Learned estimates of DFT results.

Calculations on ScGa2 deposited on α-Ga2O3(0001) with ML-r2SCAN with HSE06 band edges (remark: this method failed a lab check) yield an Ec − EF at the interface of 0.07 eV.

With ML-r2SCAN, quasi-harmonic to first order, we obtain for orthorhombic Hg2MgSe3 [Imm2] a direction-averaged linear expansion coefficient αL(300 K) computed with the r2SCAN functional of 4.4 ppm/K.

Calculations on Pt3Si on a-HfSiO4 with ML-r2SCAN meta-GGA (remark: a learned potential made the glass) yield a work per unit area to separate the interface without relaxation of 0.75 J/m².

With ML-r2SCAN+rVV10 with HSE06 band edges, we obtain for the Zr(10-11) (P63/mmc)/BaSrTi2O6(110) (I4mm) [perovskite (100)] interface (remark: this method failed a lab check) an Ec − EF at the interface of 0.06 eV.

With ML-r2SCAN meta-GGA, we obtain for rhombohedral SrMo2P3O12(01-12) surface [R-3c] a work function of 5.14 eV.

With ML-HSE06 hybrid DFT, we obtain for Hf-site Al in monoclinic SnHf3O8 [P2] (remark: further charges may be stable) an acceptor ionization energy (0/1-) of 1.11 eV.

Calculations on a H interstitial defect in orthorhombic CuC2N3 [Cmcm] with ML-r2SCAN+rVV10 with HSE06 band edges (remark: further charges may be stable) yield an ε(1+/0) − Ev of 1.18 eV.

Calculations on Si-Bi-Zr-O glass (cation ratio Si:Bi:Zr = 49:35:16) with ML-r2SCAN+rVV10 (remark: a learned potential made the glass) yield an energy of formation of -2.57 eV/atom.

Calculations on monoclinic Ag2GeF8 [C2/m] with ML-r2SCAN+rVV10 yield an enthalpy of formation of -1.89 eV/atom.

Calculations on K4Mg2PbGe [Amm2] with ML-r2SCAN meta-GGA yield a hole mass of 0.95 m0.

With ML-r2SCAN meta-GGA, we obtain for monoclinic Pt2Mn [C2/m] an incompressibility of 204 GPa.

Calculations on Ta23.6Y11.6O41.5N23.3 glass with ML-r2SCAN+rVV10 (remark: a learned potential made the glass) yield a mass density of 7.78 g/cm³.